Output of a DFT surrogate for possibly hypothetical materials.

When a film of P6<sub>3</sub>/mmc Nb<sub>2</sub>AlC(0001) on Fm-3m Cu(100), lattice match 2 is calculated with ML-r²SCAN+rVV10 (remark: this method failed a lab check), the work of separation is 4.28 J/m². When a film of Imma Zn<sub>2</sub>SnO<sub>4</sub>(101) [spinel (111)] on F-43m VFeSb(110) is calculated with ML-r²SCAN+rVV10 (remark: this method failed a lab check), the work of separation is 1.90 J/m². When a film of Pbcn W<sub>2</sub>C(010) on P2<sub>1</sub>/m V<sub>2</sub>O<sub>5</sub>(001) is calculated with ML-r²SCAN+rVV10 (remark: this method failed a lab check), the work of separation is 2.81 J/m². We ran ML-r²SCAN+rVV10 on a film of I4<sub>1</sub>/a BaMoO<sub>4</sub>(101) on P-3m1 CaMg<sub>2</sub>Sb<sub>2</sub>(10-11) (remark: this method failed a lab check) and found that its work of separation is 0.65 J/m². When Pnma SrZnO2(001) on Pm-3m Ca3SnO(110) is calculated with ML-r²SCAN+rVV10 (remark: this method failed a lab check), the work of separation is 1.16 J/m². When P63/mmc Cd(0001) on Immm Sr2PdO3(001) is calculated with ML-r²SCAN+rVV10 (remark: this method failed a lab check), the work of separation is 0.67 J/m². When Pm-3m PrMg(100) on P63/mmc Nb2GaC(0001) is calculated with ML-r²SCAN+rVV10 (remark: this method failed a lab check), the work of separation is 2.68 J/m². We ran ML-r²SCAN+rVV10 on a film of Pm-3m ScPt<sub>3</sub>(100) on P6<sub>3</sub>/mmc Pt<sub>2</sub>B(0001) (remark: this method failed a lab check) and found that its work of separation is 4.29 J/m². When a film of P6<sub>3</sub>mc ZnO(11-20) on Cmc2<sub>1</sub> BaMgF<sub>4</sub>(010), lattice match 2 is calculated with ML-r²SCAN+rVV10 (remark: this method failed a lab check), the work of separation is 0.70 J/m². We ran ML-r²SCAN+rVV10 on a film of Fm-3m Co<sub>2</sub>FeAl(111) on P6<sub>3</sub>/mmc MnAs(10-10) (remark: this method failed a lab check) and found that its work of separation is 3.08 J/m². When a film of Pnma Ca<sub>2</sub>Sn(001) on Pmn2<sub>1</sub> Cu<sub>2</sub>MgSiSe<sub>4</sub>(110) is calculated with ML-r²SCAN+rVV10 (remark: this method failed a lab check), the work of separation is 0.97 J/m². We ran ML-r²SCAN+rVV10 on R-3m Bi(01-12) on I4/mcm SrS2(001) (remark: this method failed a lab check) and found that its work of separation is 0.68 J/m². We ran ML-r²SCAN+rVV10 on a film of Pnma GeSe(001) on Fm-3m SrSe(100) (remark: this method failed a lab check) and found that its work of separation is 0.41 J/m². We ran ML-r²SCAN+rVV10 on Imma Zn2SnO4(010) [spinel (110)] on Fm-3m LaP(100) (remark: this method failed a lab check) and found that its work of separation is 2.06 J/m². We ran ML-r²SCAN+rVV10 on a film of P3<sub>1</sub>21 GaPO<sub>4</sub>(0001) on R3m GeTe(11-20) (remark: this method failed a lab check) and found that its work of separation is 0.89 J/m². We ran ML-r²SCAN+rVV10 on a film of Im-3m Li(110) on Im-3m W(100), lattice match 2 (remark: this method failed a lab check) and found that its work of separation is 2.46 J/m². When a film of R-3m RbYS<sub>2</sub>(10-14) on C2/m CuAl(11-2) is calculated with ML-r²SCAN+rVV10 (remark: this method failed a lab check), the work of separation is 1.02 J/m². When a film of I4/mmm La<sub>2</sub>BiO<sub>2</sub>(101) on Fm-3m GeTe(100) is calculated with ML-r²SCAN+rVV10 (remark: this method failed a lab check), the work of separation is 0.76 J/m². We ran ML-r²SCAN+rVV10 on a film of P-3m1 Ni<sub>2</sub>In<sub>3</sub>(0001) on P4<sub>2</sub>/mnm GeO<sub>2</sub>(100) (remark: this method failed a lab check) and found that its work of separation is 0.82 J/m². We ran ML-r²SCAN+rVV10 on a film of R-3m Bi<sub>2</sub>Te<sub>2</sub>S(0001) on I4/m Ba<sub>2</sub>CaWO<sub>6</sub>(001) (remark: this method failed a lab check) and found that its work of separation is 0.45 J/m². We ran ML-r²SCAN+rVV10 on a film of I23 Bi<sub>12</sub>GeO<sub>20</sub>(100) on Fm-3m NaBr(110) (remark: this method failed a lab check) and found that its work of separation is 0.50 J/m². When Fm-3m MgS(100) on I4/mmm BaO2(001) is calculated with ML-r²SCAN+rVV10 (remark: this method failed a lab check), the work of separation is 0.47 J/m². We ran ML-r²SCAN+rVV10 on I4/mmm Gd2BiO2(001) on Fd-3m HfMo2(110) (remark: this method failed a lab check) and found that its work of separation is 3.08 J/m². When a film of Fm-3m BaS(100) on P31c Ge<sub>3</sub>N<sub>4</sub>(10-10) is calculated with ML-r²SCAN+rVV10 (remark: this method failed a lab check), the work of separation is 1.29 J/m². We ran ML-r²SCAN+rVV10 on a film of P-6m2 NbN(10-10) on P-3m1 Nd<sub>2</sub>O<sub>2</sub>S(0001), lattice match 2 (remark: this method failed a lab check) and found that its work of separation is 1.01 J/m². When a film of Fm-3m K<sub>2</sub>Pt(110) on F-43m CdS(110) is calculated with ML-r²SCAN+rVV10 (remark: this method failed a lab check), the work of separation is 0.96 J/m². We ran ML-r²SCAN+rVV10 on I41/amd YSi2(103) on Pnma GeSe(001), fit 2 (remark: this method failed a lab check) and found that its work of separation is 0.65 J/m². When a film of P2<sub>1</sub>/c La<sub>2</sub>Si<sub>2</sub>O<sub>7</sub>(011) on Cmc2<sub>1</sub> SrBi<sub>2</sub>Ta<sub>2</sub>O<sub>9</sub>(100) is calculated with ML-r²SCAN+rVV10 (remark: this method failed a lab check), the work of separation is 1.05 J/m². When a film of Cmcm AgCuS(110) on Pm-3m KTaO<sub>3</sub>(110), lattice match 2 is calculated with ML-r²SCAN+rVV10 (remark: this method failed a lab check), the work of separation is 0.65 J/m². When Fd-3m LuIr2(100) on P63/mmc WSe2(0001) is calculated with ML-r²SCAN+rVV10 (remark: this method failed a lab check), the work of separation is 1.20 J/m². We ran ML-r²SCAN+rVV10 on a film of Pm-3m Ti<sub>3</sub>AlN(100) on Ima2 Ba<sub>2</sub>In<sub>2</sub>O<sub>5</sub>(100) (remark: this method failed a lab check) and found that its work of separation is 3.30 J/m². When a film of Im-3m Ta(100) on F-43m ZnSe(110) is calculated with ML-r²SCAN+rVV10 (remark: this method failed a lab check), the work of separation is 2.27 J/m².